ML-r2SCAN+U gives Ca₂MnO₆Sb (P2₁/m, #11) a hole mass of 3 m₀.